Estimates, from a fitted model

# ML-estimated band gap [eV]; ML-estimated enthalpy of formation ΔH_f [eV/atom]; ML-estimated Knoop hardness [HV]; ML-estimated volume per atom V₀ [Å³ per atom]; ML-estimated modulus of compression [gigapascals]
BaTi₀.₉₄Hf₀.₀₆O₃ (Pm3̄m, cubic) is 3.17 -3.46 810 12.82 150
Sb₂Se₂.₈₅S₀.₁₅ is 1.16 -0.26 82 27.0 29
SbAsOs is 0.54 -0.19 793 18.91 150
V₆Zn₄FeW₃O₂₆ is 1.80 -2.23 713 11.62 130
La₁.₉₂Tm₀.₀₈O₃ is 5.37 -3.75 610 17.51 120
Ga2InSb3 is 0.47 -0.18 357 30.3 54
MgLi₂SiS₄ is 4.24 -1.38 277 20.0 47
GaRb₀.₀₆Cu₀.₉₄S₂ is 2.44 -0.77 418 19.08 90
Br₄O₁₂PdSn is 2.38 -0.23 243 15.89 22
Mg₃Sb₀.₃₄Bi₁.₆₆ is 0.11 -0.36 64 27.5 41
RbBr₀.₇₅I₀.₂₅ is 6.31 -1.94 8.8 43.0 13
BHF₄ is 12.11 -2.59 135 12.37 6.2
LuAl₃Te₆ is 1.51 -0.84 216 31.6 28
BiSO₄Cl is 3.86 -1.40 200 16.08 39
Y₀.₉₆Sc₀.₀₄N (Fm3̄m, cubic) is 1.74 -1.95 1555 14.40 170
In₂GaBSb₂As₆ is 0.73 -0.12 397 23.8 55
CsSrPO₄ is 7.21 -3.00 314 16.22 53
Li₂CuBr₄ is 2.02 -1.25 93 23.7 20
AgSe is 0.82 -0.10 51 22.7 41
Sm4TiSe2S2O4 is 0.77 -2.96 486 18.97 90
Al₂Te₇Ru₄ is 0.21 -0.44 352 22.7 77
Rb₁.₅₄Cu₀.₁₉Ti₇.₈₁O₁₆ (I4/m, tetragonal) is 2.89 -3.19 844 12.46 140
LiSc₀.₄Y₀.₆SiO₄ is 6.72 -3.36 860 11.34 120
FeSb₄CdO₁₀ is 2.32 -1.54 761 13.08 100
Se₀.₄O₀.₆ is 3.82 -0.78 254 15.99 26
Au₆PO₅Br is 1.93 -0.55 198 16.95 68
AgAl3S5 is 3.50 -1.16 299 21.2 49
Cs₀.₇₆Rb₀.₂₄Lu₇S₁₁ (Cmce, orthorhombic) is 2.01 -2.22 413 25.1 58
Er(SeO₃)F (P2₁/c, monoclinic) is 4.86 -2.62 388 14.47 65
Ga₁.₃₉Cu₂.₆₁O₆H₆Cl₂ is 2.98 -1.20 301 10.97 46
ZnI₁.₉₈Cl₀.₀₂O₆ is 3.95 -0.66 268 14.89 24
Yb₂NiAg₂O₅ is 2.84 -2.13 661 12.86 130